Estimates, from a fitted model

For each compound: ML-estimated band gap [eV]; ML-estimated Debye temperature [K]; ML-estimated nanoindentation hardness [GPa]; ML-estimated bulk modulus [GPa]
Cs2Te2IBr5 is 1.80, 116, 0.70, 12.3
CdS0.16Se0.84 is 1.76, 187, 1.0, 54
Sn$_2$SbS$_{1.48}$Se$_{0.52}$I$_3$ is 1.55, 146, 0.77, 20.6
As$_2$CuFeS$_6$ is 1.34, 246, 2.0, 29.4
In$_{0.58}$Ga$_{0.42}$As is 0.71, 269, 4.7, 64
Rb$_2$SnI$_{0.95}$Br$_{5.05}$ is 2.19, 121, 0.69, 12.2
AgCo$_{0.98}$Cu$_{0.02}$S$_2$ is 0.97, 271, 2.5, 84
AsCsSe$_4$ is 1.81, 136, 0.74, 13.1
GdMg$_2$S$_6$Ta is 1.57, 307, 3.1, 72
HoO$_3$Y is 5.82, 449, 7.8, 153
Ce$_{0.8}$Sm$_{0.2}$NbO$_4$ is 3.25, 404, 7.5, 131
AgAlSe$_4$Si is 2.90, 227, 3.2, 41.2
Bi$_{0.34}$Sb$_{0.66}$SeI is 1.45, 135, 0.74, 22.4
P$_2$S$_8$SrZr is 2.47, 258, 2.4, 29.0
BiIrTi is 1.47, 243, 4.6, 141
GeMg$_2$S$_4$ is 3.15, 375, 3.3, 56